Rough figures, taken from calculations and perturbed at random

| Compound | Symmetry | Case | Theory | Remark | Charge-state transition level (+/0) referenced to the VBM [eV] |
|---|---|---|---|---|---|
| monoclinic hafnium(IV) oxide | P2₁/c, no. 14 | La–Sn complex (La_Hf–Sn_Hf) | approximate HSE | the host may rearrange around La_Hf–Sn_Hf(+1) | 0.03 |